Output of a DFT surrogate for known or invented materials (not simulated directly).

ML-r²SCAN gives yttrium cobalt rhodium sulfide (Y3Co3Rh2S12) (space group #230) a shear modulus μ of 46.0 GPa.
ML-r²SCAN predicts that Hf5Ti6Nb9Bi5Te5 (space group #99) has a shear modulus μ of 27.4 GPa.
ML-r²SCAN predicts that ScC2 (space group I4/mmm) has a shear modulus μ of 61 GPa.
ML-r²SCAN gives Cu4WPd5 intermetallic (space group #123) a shear modulus μ of 65 GPa.
ML-r²SCAN gives Zr2Al2SiGeMo2 (space group #5) a shear modulus μ of 92 GPa.
ML-r²SCAN gives Cd2Zn3InAl4As5S5 (space group #25) a shear modulus μ of 32.3 GPa.
ML-PBEsol gives CaGe3N4 (space group #194) a shear modulus μ of 85 GPa.
ML-r²SCAN predicts that Sr2SbIrO6 (space group P21/c) has a shear modulus μ of 65 GPa.
ML-r²SCAN gives Zr6PdIn (space group Pm-3) a shear modulus μ of 43.6 GPa.
ML-r²SCAN+rVV10 predicts that lithium lanthanum yttrium telluride (Li2LaYTe4) (space group #10) has a shear modulus μ of 20.6 GPa.
ML-r²SCAN gives La3Al4Tl2Co6 intermetallic (space group #129) a shear modulus μ of 31.6 GPa.
ML-r²SCAN gives Zr3CoMg8 intermetallic (space group #160) a shear modulus μ of 38.1 GPa.